Values estimated by a neural network for materials that may not exist (not simulated directly):

## amorphous SiO2/HfO2 interface modified by an oxide layer of 75 at.% Lu and 25 at.% Mo on a cation basis
ML-r2SCAN meta-GGA results
remark: a learned potential made the glass; this method failed a lab check; the HfO2 is largely crystalline
threshold voltage shift ΔVth: -0.153 V

## amorphous SiO2/HfO2 interface modified by an oxide layer of 75 at.% Y and 25 at.% Tb on a cation basis
ML-r2SCAN meta-GGA results
remark: a learned potential made the glass; this method failed a lab check; the HfO2 is largely crystalline
threshold voltage shift ΔVth: -0.396 V

## amorphous SiO2/HfO2 interface modified by an oxide layer of 50 at.% Mo and 50 at.% Mg on a cation basis
ML-r2SCAN meta-GGA results
remark: a learned potential made the glass; this method failed a lab check; the HfO2 is largely crystalline
threshold voltage shift ΔVth: -0.240 V

## amorphous SiO2/HfO2 interface modified by an oxide layer of 50 at.% Sr and 50 at.% La on a cation basis
ML-r2SCAN meta-GGA results
remark: a learned potential made the glass; this method failed a lab check; the HfO2 is largely crystalline
threshold voltage shift ΔVth: -0.947 V

## amorphous SiO2/HfO2 interface modified by an oxide layer of 75 at.% Eu and 25 at.% Nb on a cation basis
ML-r2SCAN meta-GGA results
remark: a learned potential made the glass; this method failed a lab check; the HfO2 is largely crystalline
threshold voltage shift ΔVth: -0.315 V

## amorphous SiO2/HfO2 interface modified by an oxide layer of 75 at.% Tc and 25 at.% Ga on a cation basis
ML-r2SCAN meta-GGA results
remark: a learned potential made the glass; this method failed a lab check; the HfO2 is largely crystalline
threshold voltage shift ΔVth: -0.117 V

## amorphous SiO2/HfO2 interface modified by an oxide layer of 50 at.% Rb and 50 at.% Yb on a cation basis
ML-r2SCAN meta-GGA results
remark: a learned potential made the glass; this method failed a lab check; the HfO2 is largely crystalline
threshold voltage shift ΔVth: -1.212 V

## amorphous SiO2/HfO2 with an oxide layer of 50% In and 50% W, at 10.9×10¹⁴ cations/cm²
ML-r2SCAN meta-GGA results
remark: a learned potential made the glass; this method failed a lab check; the HfO2 is largely crystalline
threshold voltage shift ΔVth: -0.205 V

## amorphous SiO2/HfO2 with an oxide layer of 50% Ba and 50% In
ML-r2SCAN meta-GGA results
remark: a learned potential made the glass; this method failed a lab check; the HfO2 is largely crystalline
threshold voltage shift ΔVth: -0.909 V

## a-SiO2/a-HfO2 heterostructure with a ternary oxide interlayer of 50 cation% La and 50 cation% Lu at a cation sheet density of 3.6×10¹⁴ cm⁻²
ML-r2SCAN meta-GGA results
remark: a learned potential made the glass; this method failed a lab check; the HfO2 is largely crystalline
threshold voltage shift ΔVth: -0.449 V

## amorphous SiO2/HfO2 interface modified by an oxide layer of 75 at.% Ag and 25 at.% Ca on a cation basis
ML-r2SCAN meta-GGA results
remark: a learned potential made the glass; this method failed a lab check; the HfO2 is largely crystalline
threshold voltage shift ΔVth: -0.977 V

## amorphous SiO2/HfO2 with an oxide layer of 50% Eu and 50% Mg
ML-r2SCAN meta-GGA results
remark: a learned potential made the glass; this method failed a lab check; the HfO2 is largely crystalline
threshold voltage shift ΔVth: -0.396 V

## amorphous SiO2/HfO2 interface modified by an oxide layer of 75 at.% Th and 25 at.% Ga on a cation basis
ML-r2SCAN meta-GGA results
remark: a learned potential made the glass; this method failed a lab check; the HfO2 is largely crystalline
threshold voltage shift ΔVth: -0.291 V

## amorphous SiO2/HfO2 interface modified by an oxide layer of 50 at.% Lu and 50 at.% Ca on a cation basis
ML-r2SCAN meta-GGA results
remark: a learned potential made the glass; this method failed a lab check; the HfO2 is largely crystalline
threshold voltage shift ΔVth: -0.595 V

## amorphous SiO2/HfO2 interface modified by an oxide layer of 50 at.% Lu and 50 at.% Zr on a cation basis
ML-r2SCAN meta-GGA results
remark: a learned potential made the glass; this method failed a lab check; the HfO2 is largely crystalline
threshold voltage shift ΔVth: -0.143 V

## amorphous SiO2/HfO2 interface modified by an oxide layer of 75 at.% Th and 25 at.% La on a cation basis
ML-r2SCAN meta-GGA results
remark: a learned potential made the glass; this method failed a lab check; the HfO2 is largely crystalline
threshold voltage shift ΔVth: -0.457 V

## amorphous SiO2/HfO2 with an oxide layer of 75% B and 25% Nb
ML-r2SCAN meta-GGA results
remark: a learned potential made the glass; this method failed a lab check; the HfO2 is largely crystalline
threshold voltage shift ΔVth: -0.137 V

## amorphous SiO2/HfO2 interface modified by an oxide layer of 50 at.% Ti and 50 at.% Tc on a cation basis
ML-r2SCAN meta-GGA results
remark: a learned potential made the glass; this method failed a lab check; the HfO2 is largely crystalline
threshold voltage shift ΔVth: -0.217 V

## amorphous SiO2/HfO2 interface modified by an oxide layer of 75 at.% Sn and 25 at.% In on a cation basis
ML-r2SCAN meta-GGA results
remark: a learned potential made the glass; this method failed a lab check; the HfO2 is largely crystalline
threshold voltage shift ΔVth: -0.043 V

## a-SiO2/a-HfO2 (W oxide layer, 3.6×10¹⁴ cations cm⁻²)
ML-r2SCAN meta-GGA results
remark: a learned potential made the glass; this method failed a lab check; the HfO2 is largely crystalline
threshold voltage shift ΔVth: -0.222 V

## amorphous SiO2/HfO2 interface modified by an oxide layer of 75 at.% Li and 25 at.% La on a cation basis
ML-r2SCAN meta-GGA results
remark: a learned potential made the glass; this method failed a lab check; the HfO2 is largely crystalline
threshold voltage shift ΔVth: -0.836 V

## amorphous SiO2/HfO2 interface modified by an oxide layer of 75 at.% Al and 25 at.% In on a cation basis
ML-r2SCAN meta-GGA results
remark: a learned potential made the glass; this method failed a lab check; the HfO2 is largely crystalline
threshold voltage shift ΔVth: 0.093 V

## amorphous SiO2/HfO2 interface modified by an oxide layer of 75 at.% Ti and 25 at.% Ag on a cation basis
ML-r2SCAN meta-GGA results
remark: a learned potential made the glass; this method failed a lab check; the HfO2 is largely crystalline
threshold voltage shift ΔVth: -0.377 V

## amorphous SiO2/HfO2 interface modified by an oxide layer of 75 at.% Sn and 25 at.% Ga on a cation basis
ML-r2SCAN meta-GGA results
remark: a learned potential made the glass; this method failed a lab check; the HfO2 is largely crystalline
threshold voltage shift ΔVth: 0.019 V

## amorphous SiO2/HfO2 with an oxide layer of 75% Sc and 25% Pr
ML-r2SCAN meta-GGA results
remark: a learned potential made the glass; this method failed a lab check; the HfO2 is largely crystalline
threshold voltage shift ΔVth: -0.268 V

## amorphous SiO2/HfO2 interface modified by an oxide layer of 75 at.% Ac and 25 at.% Y on a cation basis
ML-r2SCAN meta-GGA results
remark: a learned potential made the glass; this method failed a lab check; the HfO2 is largely crystalline
threshold voltage shift ΔVth: -0.562 V

## amorphous SiO2/HfO2 interface modified by an oxide layer of 50 at.% Mg and 50 at.% Sn on a cation basis
ML-r2SCAN meta-GGA results
remark: a learned potential made the glass; this method failed a lab check; the HfO2 is largely crystalline
threshold voltage shift ΔVth: -0.164 V

## amorphous SiO2/HfO2 interface modified by an oxide layer of 75 at.% La and 25 at.% Sm on a cation basis
ML-r2SCAN meta-GGA results
remark: a learned potential made the glass; this method failed a lab check; the HfO2 is largely crystalline
threshold voltage shift ΔVth: -0.613 V

## amorphous SiO2/HfO2 interface modified by an oxide layer of 75 at.% Nb and 25 at.% Ac on a cation basis
ML-r2SCAN meta-GGA results
remark: a learned potential made the glass; this method failed a lab check; the HfO2 is largely crystalline
threshold voltage shift ΔVth: -0.288 V

## amorphous SiO2/HfO2 interface modified by an oxide layer of 75 at.% Th and 25 at.% Sn on a cation basis
ML-r2SCAN meta-GGA results
remark: a learned potential made the glass; this method failed a lab check; the HfO2 is largely crystalline
threshold voltage shift ΔVth: -0.326 V

## amorphous SiO2/HfO2 interface modified by an oxide layer of 50 at.% V and 50 at.% Dy on a cation basis
ML-r2SCAN meta-GGA results
remark: a learned potential made the glass; this method failed a lab check; the HfO2 is largely crystalline
threshold voltage shift ΔVth: -0.221 V

## amorphous SiO2/HfO2 interface modified by an oxide layer of 75 at.% Y and 25 at.% Ta on a cation basis
ML-r2SCAN meta-GGA results
remark: a learned potential made the glass; this method failed a lab check; the HfO2 is largely crystalline
threshold voltage shift ΔVth: -0.284 V